Surrogate-model predictions

crystal  method  work of separation [J/m²]
cubic gadolinium antimonide (100)/monoclinic zirconium tritelluride (001) stack  ML-predicted r2SCAN+rVV10  1
tetragonal titanium trialuminide (101)/tetragonal indium (110) stack  ML-predicted r2SCAN+rVV10  2.2
monoclinic lanthanum tantalate (001)/cubic lanthanum aluminate (110) stack  ML-predicted r2SCAN+rVV10  1.9
orthorhombic titanium digermanide (010)/cubic ThRh3 (111) stack  ML-predicted r2SCAN+rVV10  3.3